Task: estimate the ML-r2SCAN result for Ir$_2$MgRhZn$_6$ (Cmmm).
Answer: cohesion energy 3.30 eV atom⁻¹